Ag(001) on SrF2(111) (fluorite structure) | ML-r²SCAN+rVV10 with HSE06 band edges | electron barrier: 3.40 eV
orthorhombic MgB7(011)/orthorhombic MgTe2O5(001) interface | ML-r²SCAN+rVV10 with HSE06 band edges | valence offset (film less substrate): 0.62 eV
Y4GaSe3 in Cmmm, (131) surface | ML-r²SCAN | surface energy: 0.70 J/m²
Ni2Si/GaN(10-10) metal-semiconductor junction | ML-r²SCAN | interface energy: 1.81 J/m²
cubic Ni(100)/SeO2(100) (P41212) contact | ML-r²SCAN+rVV10 with HSE06 band edges (remark: this method failed a lab check) | electron barrier: 2.13 eV
ordered Sc0.25Al0.75N in Cm, No. 8, Mg-on-Sc substitution (Mg_{Sc}) | ML-DD-RSH-CAM (remark: further charges may be stable) | transition level above valence band (0/-1): 1.43 eV
melt-quenched amorphous Al0.73Si0.2Hf0.07O0.995N0.427 | ML-r²SCAN with HSE06's shift (remark: a learned potential made the glass; this method failed a lab check) | predicted Tauc gap: 4.79 eV
CaCo(PO4)2 in C2/m | ML-r²SCAN+U | bulk modulus: 83 GPa
Mn2VBr6 in C2/m, No. 12 | ML-r²SCAN+U | mean electron effective mass: 2.13 electron masses
La0.5Bi0.5InO3/PbZrO3 on SrZr0.5Hf0.5O3(001) | an ML model of a dielectric-dependent hybrid + spin-orbit coupling (remark: this method failed a lab check) | hole barrier from the first layer into the second: -0.20 eV
Te6SiO8 in P63mc, No. 186, (10-10) surface plane, from the bulk band edges | ML-r²SCAN | ionization potential: 5.61 eV
ordered Mg0.25Zn0.75O in Cm, No. 8, F-on-O substitution (F_{O}) | ML-HSE (remark: further charges may be stable) | transition level above valence band (0/-1): 3.42 eV
Mg2HgSe3 in Imm2, No. 44 | ML-r²SCAN | shear modulus: 16.5 GPa
amorphous Zr68H26Cu6 at 1.900 g/cm³ | ML-r²SCAN+rVV10 (remark: a learned potential made the glass) | formation energy: -0.20 eV/atom
TlCrP2Se7 in C2, V on Cr's site | ML-HSE (remark: further charges may be stable) | transition level above valence band (+1/0): 0.04 eV
GaAsSb (Sb fraction 0.625)/In0.3125Al0.375Ga0.3125As0.3125Sb0.6875 heterojunction (substrate: In0.4375Al0.5625As(001)) | ML-HSE06 + spin-orbit coupling (remark: this method failed a lab check) | electron barrier from the first layer into the second: 0.22 eV